Approximate values from a learned model for known or invented materials (not calculations).

Calculations on the (001) surface of Sr3Zr2O7 (I4/mmm) with ML-r2SCAN yield an ionization potential of 4.50 eV.
With ML-r2SCAN, we obtain for tetragonal CdCs2O4Sn(100) (I-4) an ionization potential of 5.12 eV.
With ML-r2SCAN, we obtain for rhombohedral GaSiH6C3(01-12) (R-3c) an ionization potential of 5.11 eV.
Calculations on the (001) surface of SrCeCuS4 (P21/m) with ML-r2SCAN+rVV10 yield an ionization potential of 4.12 eV.
Calculations on hexagonal Ca6GeSn2(10-10) (P-62m) with ML-r2SCAN yield an ionization potential of 2.62 eV.
With ML-r2SCAN, we obtain for the (3-1-21) surface of Mg2AlVO6 (R3) an ionization potential of 6.84 eV.
Calculations on the (02-3) surface of Na5Cr6O12 (P-1) with ML-r2SCAN+U+rVV10 yield an ionization potential of 3.74 eV.
With ML-r2SCAN, we obtain for triclinic BaCa4Cd3Hf8O24(001) (P-1) an ionization potential of 5.80 eV.